Rough figures, taken from calculations and perturbed at random

compound & space group & case & functional & remark & (+1/0) charge transition level below the CBM [eV] \\
\hline
hexagonal lanthanum(III) oxide & P3̄m1 & Hᵢ-v(La) & approximate HSE06 & the host may rearrange around v_La–H_i(+1); the host may rearrange around v_La–H_i(0) & 4.02 \\